ML estimates for possibly hypothetical materials

amorphous 69.3ZnO–30.7Ga2O3 (mol%) by ML-r²SCAN+rVV10 (remark: a learned potential made the glass) → Young's modulus 96 GPa
PbY2NiO6 (Cm), neutral O vacancy, O-rich by ML-r²SCAN+rVV10 → defect formation energy 2.20 eV
amorphous 33.3Ga2O3–33.3Ta2O5–33.3TiO2 (mol%) by ML-r²SCAN+rVV10 (remark: a learned potential made the glass) → density 6.07 g/cm³
ZnV2Te6 (C2/m), v_Zn^{×}, Zn-rich conditions by ML-DFT-r2SCAN → defect formation energy 1.32 eV
Hg0.0625Zn0.9375S0.1875Se0.8125/GaSb0.5625As0.4375 interface, (001) orientation, at the in-plane lattice constant of InP by ML-HSE06 + SOC (remark: this method failed a lab check) → electron barrier from the first layer into the second 0.08 eV
benitoite-type BaSnSi3O9, C_O by ML-DFT-HSE06 (remark: further charges may be stable) → transition level above valence band (0/-1) 3.36 eV
FrCs4RbIn2Sb4 (Ibam) by ML-r²SCAN+rVV10 → shear modulus 6.4 GPa
NaSrCaGeN3 (P-1), paired Na-on-N and N-on-Na antisites, charge: 0 by ML-DFT-r2SCAN → energy to exchange two nearby atoms 3.50 eV